ML-G0W0 with spin-orbit coupling predicts that tetragonal Pt3SeS2 [P42/mmc] has an estimated band gap of 1.2 eV.